Output of a DFT surrogate for known or invented materials (not calculations)

hexagonal RhCo(0001) surface in P-6m2, #187
functional: ML-RPBE
hydrogen adsorption energy calculated with the RPBE functional: -0.4 eV

amorphous S-Ge-Ga (28 at.% Ge and 18 at.% Ga, balance S)
functional: an ML model of a learned potential
density (d): 3.5 g/cm³

orthorhombic Ni$_2$GeBPdO$_7$ in Cmc2$_1$, #36
functional: ML-DFT-HSE06
predicted E$_g$: 1.6 eV

tetragonal CrSBr(112) surface in I4$_1$/a, #88
functional: ML-r2SCAN+rVV10
ionisation energy: 6.2 eV

LaPd5 on β-Ga2O3(001)
functional: ML-r2SCAN with HSE06 band edges
remark: this method failed a lab check
Schottky barrier Φ$_n$: 0.4 eV

rhombohedral NdB$_7$Hf$_8$N$_{16}$(10-14) surface in R-3m, #166
functional: ML-DFT-r2SCAN
specific surface energy: 1.5 J m⁻²

orthorhombic Bi$_2$Eu$_{12}$Ca$_4$O$_3$ in Cmmm, #65
functional: ML-DFT-HSE06
predicted E$_g$: 0.0 eV

crystalline Mo3ScN4 on amorphous Al2O3 with 4.5 O/nm² between them
functional: ML-DFT-r2SCAN
remark: a learned potential made the glass
unrelaxed work of adhesion: 3.4 J m⁻²